Estimated by a model fitted to DFT

- beta-Si3N4, Fe at an interstitial site next to substitutional P on the Si site: surrogate HSE06 (remark: shallow levels aren't counted) E(-1/-2) − E_VBM 4.69 eV
- α-Al2O3 [R-3c], Ag on the Al site paired with N substituting for O: ML-estimated HSE06 reaction energy gain for Ag_Al(-1) + N_O(0) → Ag_Al–N_O(-1) 0.99 eV